Estimates for ideal, clean interfaces

Calculations on a ruthenium(0001)/tin monoxide (001) stack with ML-predicted r2SCAN+rVV10 (remark: this method failed a lab check: a work of adhesion's change between two substrates) yield a W_sep of 1.85 J/m2.
Calculations on R-3c neodymium aluminate (0001)/I41/amd gadolinium vanadate (110) with ML-predicted r2SCAN+rVV10 yield a W_sep of 1.39 J/m2.
With ML-predicted r2SCAN+rVV10, we obtain for R-3m Ti8C5(01-12)/I41/amd tungsten monoboride (001) a W_sep of 4.64 J/m2.
Calculations on a nickel monoaluminide (110)/ditantalum boride (101) stack with ML-predicted r2SCAN+rVV10 (remark: this method has passed no lab check, and failed one on pairs that react) yield a W_sep of 3.89 J/m2.
Calculations on P63/mmc chromium aluminum carbide (0001)/Fm-3m sodium bromide (100) with ML-predicted r2SCAN+rVV10 (remark: this method failed a lab check: work of separation) yield a W_sep of 0.55 J/m2.
With ML-predicted r2SCAN+rVV10, we obtain for Cc gallium(III) selenide (010)/F-43m ScPtSb(110) a W_sep of 1.15 J/m2.
Calculations on Pm-3m ScPd3(100)/R3m barium titanate (11-20) with ML-predicted r2SCAN+rVV10 (remark: this method failed a lab check: work of separation) yield a W_sep of 1.56 J/m2.
Calculations on Fm-3m scandium nitride (100)/R-3c tellurium trioxide (01-12) with ML-predicted r2SCAN+rVV10 yield a W_sep of 2.17 J/m2.
With ML-predicted r2SCAN+rVV10, we obtain for Fm-3m Pt(111) on P-3m1 Co2AlSi2(11-20) a W_sep of 3.98 J/m2.
Calculations on Fm-3m hafnium carbide (100)/Pnma lead bromide (100) with ML-predicted r2SCAN+rVV10 (remark: this method failed a lab check: work of separation) yield a W_sep of 0.6 J/m2.
Calculations on P4/mbm Hf3Ge2(110) on R-3m NaLuS2(0001) with ML-predicted r2SCAN+rVV10 (remark: this method failed a lab check: work of separation) yield a W_sep of 0.82 J/m2.
With ML-predicted r2SCAN+rVV10, we obtain for I4/mmm titanium trialuminide (001)/I41/amd tantalum borate (110) (remark: this method failed a lab check: work of separation) a W_sep of 1.99 J/m2.